Crystal; Symmetry; Functional; Bulk modulus [GPa]
orthorhombic Y₇Al₈Cu₂Pt₂; Pbam, No. 55; ML-r2SCAN; 89